Estimated by a model fitted to DFT

Compound  Symmetry  System  Functional  Result
monoclinic zirconium oxide  -  Ge–Sn defect pair (Ge_Zr–Sn_Zr)  ML-predicted HSE06  binding energy (positive if they attract) (between neutral defects) 0.22 eV
indium gallium zinc oxide  P2/m  Al–Hf defect pair (Al_Ga–Hf_In), atomically ordered alloy  surrogate HSE06  binding energy (positive if they attract) (Al_Ga(0) + Hf_In(+1) → Al_Ga–Hf_In(+1)) 0.06 eV
m-hafnium dioxide  -  complex of vanadium in an interstitial position and vanadium in an interstitial position  ML-HSE06  binding energy (positive if they attract) (between neutral defects) 0.96 eV
2H-aluminium nitride  -  Ni–vacancy defect pair (Ni_Al–V_N)  ML-predicted HSE06  binding energy (positive if they attract) (Ni_Al(-2) + v_N(-1) → Ni_Al–v_N(-3)) 1.45 eV
hafnium orthosilicate  I4_1/amd  S–Sn defect pair (S_O–Sn_Si)  estimated HSE06  binding energy (positive if they attract) (between neutral defects) 0.47 eV
hexagonal gallium(III) nitride  -  Ba–Na defect pair (Ba_Ga–Na_Ga)  ML-estimated HSE06  binding energy (positive if they attract) (Fermi level at mid-gap) -0.07 eV
theta-aluminium oxide  -  Mo–Ti defect pair (Mo_Al–Ti_Al)  ML-HSE06  binding energy (positive if they attract) (between neutral defects) 0.32 eV
α-quartz silicon dioxide  -  Si–Na defect pair (Si_O–Na_i)  estimated HSE06  binding energy (positive if they attract) (Fermi level at the conduction band's bottom) 1.06 eV
c-elemental silicon  -  Fe–Fe defect pair (Fe_i–Fe_i)  ML-HSE06  binding energy (positive if they attract) (Fe_i(0) + Fe_i(0) → Fe_i–Fe_i(0)) 0.35 eV
diamond-cubic Ge  Fd-3m  Ga on Ge's site next to Sb on Ge's site  ML-estimated HSE06  binding energy (positive if they attract) (Fermi level at the valence band's top) 0.44 eV
rhombohedral lanthanum aluminum oxide  -  Nb–Sn defect pair (Nb_La–Sn_La)  ML-estimated HSE06  binding energy (positive if they attract) (Nb_La(+2) + Sn_La(+1) → Nb_La–Sn_La(+3)) 0.12 eV
2H-molybdenum(IV) sulfide  P6_3/mmc  P–Co defect pair (P_Mo–Co_i)  ML-predicted HSE06  binding energy (positive if they attract) (between neutral defects) 1.69 eV